According to ML-r2SCAN, the interface between TiP and AlGaN$_2$(0001) has an interface energy of 0.27 J/m2.